Surrogate-model predictions

{"formula": "Im-3m Mo(100) on Pnna GeAsSe(001)", "xc": "ML-predicted r²SCAN+rVV10", "remark": "this method failed a lab check: work of separation", "interface separation energy [J m-2]": 2.7}
{"formula": "hcp Os(101̄0)/hexagonal Hf₅Al₃N(101̄0)", "xc": "ML-predicted r²SCAN+rVV10", "interface separation energy [J m-2]": 5.13}